Approximate values from a learned model for possibly hypothetical materials (not calculations)

ML-r2SCAN run on Sr4La2Mg3Al2SiPd4 in C2 finished: predicted band-gap energy = 0.00 eV
ML-r2SCAN run on Au₂Ru₁₁FeV₄Nb₈ in P-1 finished: B0 = 238 GPa
ML-r2SCAN+rVV10 with HSE06 band edges run on rubidium silver niobium sulfide (Rb₂AgNbS₄) in Fddd, tungsten replacing niobium, in the growth that favours it most (remark: further charges may be stable) finished: formation energy with the Fermi level at midgap = 0.77 eV
ML-r2SCAN+rVV10 run on amorphous Hf47Ti31Zr22 oxide (remark: a learned potential made the glass) finished: E_form = -3.59 eV atom⁻¹
ML-r2SCAN+rVV10 run on Sr4IrH3O3 in I4mm, (001) surface finished: surface energy = 0.67 J m-2
ML-r2SCAN+D3 run on non-crystalline Te-As-Ge (47 at.% As and 5 at.% Ge, balance Te) (remark: a learned potential made the glass) finished: E_form = 0.12 eV atom⁻¹
ML-r2SCAN+rVV10 run on (011)-oriented Al₂SiSe₄ surface in I222 finished: surface energy = 0.35 J m-2
ML-r2SCAN run on Pt, silver dissolved at low concentration finished: impurity solution energy relative to its pure element = 0.06 eV
ML-r2SCAN+rVV10 run on bilayer VRhTe4 (remark: this method failed a lab check) finished: reversible work of separation per unit interface area = 0.417 J m-2
ML-r2SCAN+rVV10 run on amorphous Si29B37C24Ti10 at 2.683 g/cm³ (remark: a learned potential made the glass) finished: E_form = 0.09 eV atom⁻¹
ML-HSE06 + SOC run on GaAs/Cd₀.₁₂₅Mg₀.₈₇₅S₀.₆₂₅Se₀.₃₇₅ heterostructure, pseudomorphic on GaAs(110) (remark: this method failed a lab check) finished: valence band offset of GaAs with respect to Cd₀.₁₂₅Mg₀.₈₇₅S₀.₆₂₅Se₀.₃₇₅ = 2.00 eV
ML-r2SCAN run on Ba2InF7 in Pna21 (remark: without LO-TO splitting) finished: highest optical phonon frequency at Γ = 489 cm-1
ML-HSE06 + SOC run on In₀.₅₆₂₅Al₀.₄₃₇₅As₀.₉₃₇₅P₀.₀₆₂₅/AlP heterostructure, pseudomorphic on ZnTe(001) (remark: this method failed a lab check) finished: valence band offset of In₀.₅₆₂₅Al₀.₄₃₇₅As₀.₉₃₇₅P₀.₀₆₂₅ with respect to AlP = 0.29 eV
ML-r2SCAN+rVV10 with HSE06 band edges run on GeI3 in R-3, I vacancy, in the growth that favours it most (remark: further charges may be stable) finished: formation energy with the Fermi level at midgap = 1.16 eV
ML-r2SCAN+rVV10 run on amorphous Hf46La22Al20Zr12 oxide (remark: a learned potential made the glass) finished: E_form = -3.66 eV atom⁻¹
ML-HSE06 run on C9H11Br2NO2 in P-1, interstitial C (remark: further charges may be stable) finished: (-1/0) thermodynamic transition level above the valence band edge = 3.05 eV